Formula & Symmetry & Case & Theory & Remark & Result \\
\hline
Mg$_2$Ti$_9$Tl$_2$Si$_8$O$_{35}$ & P1 & - & ML-r²SCAN+U and HSE06 & - & static dielectric constant ε$_0$ 13 \\
Al$_4$SnGe$_3$As$_4$ (01$\bar{1}$2) surface & R32 & from the bulk band edges & ML-r2SCAN & - & ionization potential (IP) 4.9 eV \\
Cu$_3$Au(111)/single-layer BiOBr junction & - & - & ML-r²SCAN+rVV10 with HSE06 band edges & this method failed a lab check & electron barrier height -0.3 eV \\
La3PbN & Pm-3m & (100) surface & ML-RPBE & - & E$_{ad}$ of H using RPBE -0.6 eV \\
Sc$_6$WO$_{12}$ & R$\bar{3}$ & Sc vacancy diffusion, ion charge: 3, path: the easiest & ML-r²SCAN on a learned potential's paths & - & E$_m$ 2.3 eV \\
junction between Ba$_{0.5}$Sr$_{0.5}$Hf$_{0.75}$Ti$_{0.25}$O$_3$ and SrHf$_{0.25}$Zr$_{0.75}$O$_3$ on SrTiO$_3$(001) & - & - & an ML model of a dielectric-dependent hybrid+SOC & this method failed a lab check & conduction band offset ΔE$_c$ (positive if lower in Ba$_{0.5}$Sr$_{0.5}$Hf$_{0.75}$Ti$_{0.25}$O$_3$) 1.1 eV \\
CuGaCOCl4 & P-1 & (010) surface, from the bulk band edges & ML-r²SCAN+rVV10 & - & ionization potential (IP) 7.0 eV \\
monolayer SnO on Rh(111) & - & - & ML-r²SCAN+rVV10 & - & unrelaxed W$_{sep}$ 2.3 J/m2 \\
Cr$_2$Pb$_2$I$_2$O$_7$ & P$\bar{1}$ & - & ML-r²SCAN+rVV10 & - & estimated E$_{gap}$ 0.6 eV \\
Zn(0001) on a NbC(001) substrate & - & - & ML-r²SCAN+rVV10 & this method failed a lab check & work of separation 1.3 J/m2 \\
K$_3$TlGe$_4$Cl$_{12}$ & C222$_1$ & - & ML-r²SCAN+rVV10 & - & electron effective mass 0.8 m0 \\
Ba$_2$LaAlO$_5$ & P2$_1$ & - & ML-r²SCAN+rVV10 & - & bulk modulus B 84 GPa \\
Pd3CuTe & P3 & - & ML-r2SCAN & - & enthalpy of formation -0.2 eV atom⁻¹ \\
W2O2(SO3) & Aem2 & - & ML-HSE06 & - & high-frequency dielectric constant ε$_∞$ 5.6 \\
BaHgZnF6 & P312 & - & ML-r2SCAN & - & electron effective mass 0.7 m0 \\
P63/mmc CuAlO2(10-10) on P63/mmc GaSe(0001) & - & - & ML-r²SCAN+rVV10 with HSE06 band edges & - & valence band offset ΔE$_v$ (positive if lower in GaSe) -0.7 eV \\
CuAl(11$\bar{2}$)/InSe(0001) (P$\bar{6}$m2) stack & - & - & ML-r²SCAN+rVV10 with HSE06 band edges & this method failed a lab check & electron barrier height -0.2 eV \\
LiCu3F7 & C2/c & - & ML-r²SCAN+U & - & shear modulus μ 28 GPa \\
Ti$_5$Pt$_6$Zn (011) surface & Immm & - & ML-PBEsol & - & E$_{surf}$ 2.2 J/m2 \\
YNi4In & Pmm2 & (110) surface & ML-r2SCAN & - & E$_{surf}$ 1.7 J/m2 \\
Sc$_2$CoGa$_6$ & Fm$\bar{3}$m & - & ML-r2SCAN & - & plasma energy ħω_p 3.9 eV \\
Ca14Hf8Ir14Au & P3m1 & - & ML-r2SCAN & - & shear modulus μ 34 GPa \\
P63/mmc Hf(10-10) on I4/m Ba2CaWO6(110) & - & - & ML-r²SCAN+rVV10 with HSE06 band edges & this method failed a lab check & electron barrier height 0.3 eV \\
CsCuGeTe$_3$ (010) surface & C222$_1$ & from the bulk band edges & ML-r²SCAN+rVV10 & - & ionization potential (IP) 3.1 eV \\